Learned estimates of DFT results for real and hypothetical materials (not simulated directly)

## CuSO3(010) surface in P-1, #2
ML-r2SCAN results
surface energy per unit area: 0.17 J/m2

## Mg5Ta3Sn3Mo4Au2 in Pmm2, #25
ML-r2SCAN results
predicted bandgap: 0.00 eV

## AlSb/In0.5Al0.3125Ga0.1875As heterojunction on a (001) GaSb substrate
ML-HSE06 with spin–orbit coupling results
remark: this method failed a lab check
ΔE_v (AlSb relative to In0.5Al0.3125Ga0.1875As): 0.20 eV

## Ir(001) on AlF3(11−20) (rhombohedral trifluoride structure)
ML-r2SCAN+rVV10 with HSE06 band edges results
n-type barrier height: 2.74 eV

## TaMoN–ZnO(000-1) interface
ML-r2SCAN results
interfacial energy per unit area (γ_int): -2.55 J/m2

## Si22Ge10Se68 glass
ML-r2SCAN+rVV10 results
remark: a learned potential made the glass
elastic modulus: 12.5 GPa

## amorphous Cu66Ni23Ir11
ML-r2SCAN results
remark: a learned potential made the glass; the modulus is about 15% above a fully relaxed glass's
elastic modulus: 103 GPa

## La3CuGeS7 in P63, #173
ML-r2SCAN and r2SCAN+rVV10 results
static dielectric constant ε_0: 14.9

## amorphous Si56B23Co14Zn7 oxide
ML-r2SCAN with HSE06's shift results
remark: a learned potential made the glass; this method failed a lab check
predicted optical band gap (Tauc): 5.15 eV

## amorphous Ge56La25Co19 oxide
ML-r2SCAN with HSE06's shift results
remark: a learned potential made the glass; this method failed a lab check
predicted optical band gap (Tauc): 4.67 eV

## scandium aluminum cobalt fluoride ScAl2Co3F15 in P1, #1, neutral point defect V_Al, Al-rich limit
ML-r2SCAN+U results
E_f: 12.48 eV

## Sr6Mg23O in Fm-3m
ML-r2SCAN, quasi-harmonic to first order results
r²SCAN orientation-averaged coefficient of linear thermal expansion at 300 K: 19.1 ppm/K

## Ba5B4TeO14 in P4/mnc, #128
ML-r2SCAN+U and HSE06 results
static dielectric constant ε_0: 13.2

## Co4Sc3Cr2V3O16 in P21, (101) surface
ML-r2SCAN results
valence band maximum below the vacuum level: 4.00 eV

## cobalt tantalum selenide Co2TaSe6 in C2/m, #12, neutral point defect V_Ta, Ta-rich limit
ML-r2SCAN results
E_f: 4.85 eV

## Ag2ZnGeTe3S in Cm, #8
ML-r2SCAN+rVV10 results
average LTC at 300 K excluding isotope scattering, from r2SCAN Boltzmann transport calculations: 0.89 W/m·K

## La4Ga6Ge3Pt9 in P-4m2, #115
ML-r2SCAN results
modulus of rigidity (G): 29.0 GPa

## MgO(100)/CsF(110) interface, fit 2
ML-r2SCAN+rVV10 results
remark: this method failed a lab check
work of separation: 0.37 J/m2

## amorphous Ti36Ta36Al28 oxide
ML-r2SCAN+rVV10 results
remark: a learned potential made the glass
density ρ: 5.46 g/cm3

## Sr-Pt-In compound Sr3Pt2In2 in Pbcm, #57, (100) facet
ML-r2SCAN results
work function: 2.68 eV

## CsRbTiHgO4 in P21/m, #11
ML-HSE06 results
electronic contribution to the dielectric constant: 3.08

## Ar(100)/SnSe(010) (Cmcm) heterointerface
ML-r2SCAN+rVV10 with HSE06 band edges results
ΔE_v (Ar relative to SnSe): -6.56 eV

## 55.3Al2O3-32.5MgO-7.3La2O3-4.9SiO2 glass (mol%)
an ML model of a learned potential results
density ρ: 3.32 g/cm3

## bilayer of VRuTe4
ML-r2SCAN+rVV10 results
remark: this method failed a lab check
work of separation: 0.383 J/m2

## CsSbO3(01-15) surface in R-3, #148, from the bulk band edges
ML-HSE06 results
valence band maximum below the vacuum level: 7.16 eV

## Zr0.5Hf0.27Al0.18Sr0.05O1.175N0.457 glass
ML-r2SCAN with HSE06's shift results
remark: a learned potential made the glass; this method failed a lab check
predicted optical band gap (Tauc): 3.61 eV

## gallium bismuth antimonide Ga2BiSb in P-4m2, #115
ML-r2SCAN+rVV10 results
predicted bandgap: 0.00 eV

## Pa4Mo2O13 in C2/m, neutral O vacancy, O-rich
ML-r2SCAN+U results
E_f: 5.40 eV

## In0.125Al0.6875Ga0.1875As/Ga0.5In0.5As heterojunction on a (110) ZnS0.4Te0.6 substrate
ML-HSE06 with spin–orbit coupling results
remark: this method failed a lab check
ΔE_v (In0.125Al0.6875Ga0.1875As relative to In0.5Ga0.5As): -0.39 eV

## In(101)/GaAs(111)B interface
ML-r2SCAN+rVV10 results
remark: this method failed a lab check
work of separation: 1.17 J/m2

## Sr4Sn2Bi5 in P2/m
ML-r2SCAN+rVV10 results
free-carrier plasma frequency: 3.87 eV

## In0.375Ga0.625As0.0625Sb0.9375/In0.6875Al0.3125As0.875Sb0.125 on GaSb(110)
ML-HSE06 with spin–orbit coupling results
remark: this method failed a lab check
ΔE_v (In0.375Ga0.625As0.0625Sb0.9375 relative to In0.6875Al0.3125As0.875Sb0.125): 0.69 eV